Neural-network predictions for known or invented materials (not calculations)

Si covered by a-Hf₀.₈Al₀.₂O₁.₉ by ML-r2SCAN with hybrid band edges (remark: a learned potential made the glass; this method failed a lab check) => ΔE_c (Hf₀.₈Al₀.₂O₁.₉ relative to Si) 1.56 eV